Estimated by a model fitted to DFT

* Li2CN2(101)/InAs(110) stack: ML-estimated r2SCAN+rVV10 work of separation 0.38 J m-2
* Fm-3m PtIn2(111) on R-3m GaGeTe(0001): ML-estimated r2SCAN+rVV10 (remark: this method failed a lab check: work of separation) work of separation 0.39 J m-2
* cubic La(110)/PrOCl(001) stack: ML-estimated r2SCAN+rVV10 (remark: this method failed a lab check: work of separation) work of separation 0.59 J m-2
* LaZn5(10-10)/Li3P(0001) stack: ML-estimated r2SCAN+rVV10 (remark: this method failed a lab check: work of separation) work of separation 1.2 J m-2
* film of Pd(111) on molybdenum disilicide-type MoSi2(110): ML-estimated r2SCAN+rVV10 (remark: this method has passed no lab check, and failed one on pairs that react) work of separation 4.16 J m-2
* Hf5Te4(110)/Si(100) stack: ML-estimated r2SCAN+rVV10 (remark: this method failed a lab check: work of separation) work of separation 1.48 J m-2
* Cmcm LaRh(001) on Pm-3m Ti3AlC(111): ML-estimated r2SCAN+rVV10 work of separation 2.93 J m-2
* Ni2Si(001)/InBO3(10-11) stack: ML-estimated r2SCAN+rVV10 (remark: this method failed a lab check: work of separation) work of separation 1.37 J m-2
* ZrB12(111)/Ni3C(01-12) stack: ML-estimated r2SCAN+rVV10 work of separation 4.92 J m-2
* LiAlGe(110)/Cu2CdGeTe4(110) stack: ML-estimated r2SCAN+rVV10 work of separation 0.91 J m-2
* TaNi3(010)/TiSe(10-10) stack: ML-estimated r2SCAN+rVV10 work of separation 3.03 J m-2
* In(101)/Ba2ZrO4(110) stack: ML-estimated r2SCAN+rVV10 (remark: this method failed a lab check: work of separation) work of separation 0.72 J m-2
* MoP(10-10)/La2SiO5(100) stack: ML-estimated r2SCAN+rVV10 (remark: this method failed a lab check: work of separation) work of separation 0.98 J m-2
* Ti2N(210)/ScS(100) stack: ML-estimated r2SCAN+rVV10 work of separation 1.79 J m-2
* ScTe(10-11)/VN(100) stack: ML-estimated r2SCAN+rVV10 work of separation 1.46 J m-2
* Cu(100)/CaAg(111) stack: ML-estimated r2SCAN+rVV10 work of separation 2.17 J m-2